* amorphous Nb39Ti34La27 oxide: ML-r2SCAN+rVV10 (remark: a learned potential made the glass) formation energy -3.3 eV/atom
* amorphous Hf50Zn50 oxide: ML-r2SCAN+rVV10 (remark: a learned potential made the glass) formation energy -2.8 eV/atom
* amorphous Ti42Sn38Ga20 oxide: ML-r2SCAN+rVV10 (remark: a learned potential made the glass) formation energy -2.5 eV/atom
* a-B–C–H (48 at.% B, 32 at.% C and 20 at.% H, 2.522 g/cc): ML-r2SCAN+rVV10 (remark: a learned potential made the glass) formation energy 0.3 eV/atom
* a-Sn0.67Mg0.25Ga0.08O1.71: ML-r2SCAN+rVV10 (remark: a learned potential made the glass) formation energy -2.0 eV/atom
* amorphous B64Ga36 oxide: ML-r2SCAN+rVV10 (remark: a learned potential made the glass) formation energy -2.3 eV/atom
* a-Ge73Sb9Si18: ML-r2SCAN+rVV10 (remark: a learned potential made the glass) formation energy 0.2 eV/atom
* a-Si0.46Al0.38Mg0.16O1.65: ML-r2SCAN+rVV10 (remark: a learned potential made the glass) formation energy -3.0 eV/atom
* amorphous Ag24Ga27Se49: ML-r2SCAN+rVV10 (remark: a learned potential made the glass) formation energy -0.4 eV/atom
* amorphous Zn54P26Sn12Ga8 oxide: ML-r2SCAN+rVV10 (remark: a learned potential made the glass) formation energy -2.0 eV/atom
* a-Ag17As49P34: ML-r2SCAN+rVV10 (remark: a learned potential made the glass) formation energy 0.2 eV/atom
* amorphous La44Sn29P27 oxide: ML-r2SCAN+rVV10 (remark: a learned potential made the glass) formation energy -2.9 eV/atom